# Values estimated by a neural network for known or invented materials (not simulated directly)

Compound & Method & Remark & Valence band discontinuity ΔEv (positive if higher in the first layer) [eV] \\
\hline
LaGaO3/BaxPb1−xHfO3 (x = 0.5) interface, coherently strained to (001)-oriented KTaO3 & an ML model of a dielectric-dependent hybrid+SOC & this method failed a lab check & -0.5 \\
BaSnO3/BiYO3 interface, coherently strained to (001)-oriented LaYO3 & an ML model of a dielectric-dependent hybrid+SOC & this method failed a lab check & -1.1 \\
β-Al0.75Ga1.25O3/β-Al1.25Ga0.75O3 on β-Al0.25Ga1.75Se3(010) & an ML model of a dielectric-dependent hybrid+SOC & this method failed a lab check & 0.1 \\
K0.5Na0.5SbO3/BiGaO3 on SrTiO3(001) & an ML model of a dielectric-dependent hybrid+SOC & this method failed a lab check & -1.6 \\
KTaO3/AgTaxNb1−xO3 (x = 0.5) interface, coherently strained to (001)-oriented SrHfO3 & an ML model of a dielectric-dependent hybrid+SOC & this method failed a lab check & -0.5 \\
β-(AlxGa1−x)2O3 (x = 0.375)/β-AlxIn1−xGaO3 (x = 0.5) interface, coherently strained to (010)-oriented β-In0.25Ga1.75O3 & an ML model of a dielectric-dependent hybrid+SOC & this method failed a lab check & -0.1 \\
LaScO3/SrHfO3 on KSbO3(001) & an ML model of a dielectric-dependent hybrid+SOC & this method failed a lab check & 0.5 \\
β-(AlxGa1−x)2O3 (x = 0.75)/β-(AlxGa1−x)2O3 (x = 0.625) interface, coherently strained to (010)-oriented β-Al0.5Ga1.5O3 & an ML model of a dielectric-dependent hybrid+SOC & this method failed a lab check & -0.1 \\
KTa0.75Nb0.25O3/SrSn0.5Ti0.5O3 on Ba0.5Pb0.5Sn0.5Ti0.5O3(001) & an ML model of a dielectric-dependent hybrid+SOC & this method failed a lab check & 0.3 \\
β-Al2O3/β-(AlxGa1−x)2O3 (x = 0.375) interface, coherently strained to (001)-oriented β-Al1.25Ga0.75O3 & an ML model of a dielectric-dependent hybrid+SOC & this method failed a lab check & -0.2 \\
Ba0.5Sr0.5Sn0.5Ti0.5O3/LaGaxIn1−xO3 (x = 0.5) interface, coherently strained to (001)-oriented LaGa0.25In0.75O3 & an ML model of a dielectric-dependent hybrid+SOC & this method failed a lab check & -0.2 \\
NaTaO3/PbHf0.25Sn0.75O3 on LaInO3(001) & an ML model of a dielectric-dependent hybrid+SOC & this method failed a lab check & -0.5 \\
SrHfO3/LaScO3 interface, coherently strained to (001)-oriented Ba0.5Pb0.5ZrO3 & an ML model of a dielectric-dependent hybrid+SOC & this method failed a lab check & -0.5 \\
LaxY1−xScO3 (x = 0.5)/BiAlxSc1−xO3 (x = 0.25) interface, coherently strained to (001)-oriented PbZr0.75Sn0.25O3 & an ML model of a dielectric-dependent hybrid+SOC & this method failed a lab check & -0.8 \\
β-(InxGa1−x)2O3 (x = 0.125)/β-AlGaO3 interface, coherently strained to (010)-oriented β-AlIn0.25Ga0.75O3 & an ML model of a dielectric-dependent hybrid+SOC & this method failed a lab check & 0.0 \\
β-(AlxGa1−x)2O3 (x = 0.375)/β-Al0.75In0.5Ga0.75O3 interface, coherently strained to (001)-oriented β-Al1.25Ga0.75O3 & an ML model of a dielectric-dependent hybrid+SOC & this method failed a lab check & -0.3 \\
KNbO3/Ba0.5Pb0.5TiO3 on CaTiO3(001) & an ML model of a dielectric-dependent hybrid+SOC & this method failed a lab check & -1.3 \\
β-Ga2O3/β-AlInxGa1−xO3 (x = 0.25) interface, coherently strained to (010)-oriented β-Al0.25In0.25Ga1.5O3 & an ML model of a dielectric-dependent hybrid+SOC & this method failed a lab check & 0.1 \\
LaScO3/LaScxIn1−xO3 (x = 0.75) interface, coherently strained to (001)-oriented LaAlO3 & an ML model of a dielectric-dependent hybrid+SOC & this method failed a lab check & 0.0 \\
β-Al1.25In0.25Ga0.5O3/β-Al0.5In0.25Ga1.25O3 on β-Al0.25Ga1.75O3(−201) & an ML model of a dielectric-dependent hybrid+SOC & this method failed a lab check & -0.3 \\
β-Al0.25In0.25Ga1.5O3/β-Al1.5In0.25Ga0.25O3 interface, coherently strained to (001)-oriented β-Al0.5In0.5GaO3 & an ML model of a dielectric-dependent hybrid+SOC & this method failed a lab check & 0.3 \\
SrHfO3/SrSnO3 interface, coherently strained to (001)-oriented PrScO3 & an ML model of a dielectric-dependent hybrid+SOC & this method failed a lab check & 0.2 \\
β-Al0.25In0.5Ga1.25O3/β-(InxGa1−x)2O3 (x = 0.25) interface, coherently strained to (001)-oriented β-Al0.25Ga1.75O3 & an ML model of a dielectric-dependent hybrid+SOC & this method failed a lab check & 0.1 \\
BiScO3/BiAlO3 on Ba0.5Sr0.5Zr0.5Ti0.5O3(001) & an ML model of a dielectric-dependent hybrid+SOC & this method failed a lab check & 0.1 \\
SrZr0.5Ti0.5O3/LaGa0.5Sc0.5O3 on BaSn0.25Ti0.75O3(001) & an ML model of a dielectric-dependent hybrid+SOC & this method failed a lab check & -0.2 \\
KTaO3/NaTaO3 interface, coherently strained to (001)-oriented Na0.5Ag0.5NbO3 & an ML model of a dielectric-dependent hybrid+SOC & this method failed a lab check & 0.1 \\
β-Al0.25In0.25Ga1.5O3/β-(InxGa1−x)2O3 (x = 0.25) interface, coherently strained to (010)-oriented β-AlIn0.25Ga0.75O3 & an ML model of a dielectric-dependent hybrid+SOC & this method failed a lab check & 0.0 \\
PbHfO3/CaHfO3 interface, coherently strained to (001)-oriented PbHfO3 & an ML model of a dielectric-dependent hybrid+SOC & this method failed a lab check & 1.1 \\
PbTiO3/Y0.5Bi0.5Al0.25Sc0.75O3 on SrTiO3(001) & an ML model of a dielectric-dependent hybrid+SOC & this method failed a lab check & 0.1 \\
Ba0.5Sr0.5Sn0.25Ge0.75O3/KNbO3 on BaTiO3(001) & an ML model of a dielectric-dependent hybrid+SOC & this method failed a lab check & 0.1 \\
SrTixGe1−xO3 (x = 0.25)/KNbO3 interface, coherently strained to (001)-oriented LaScO3 & an ML model of a dielectric-dependent hybrid+SOC & this method failed a lab check & 0.1 \\
Sr0.5Pb0.5SnO3/CaSnO3 on KTaO3(001) & an ML model of a dielectric-dependent hybrid+SOC & this method failed a lab check & 1.3 \\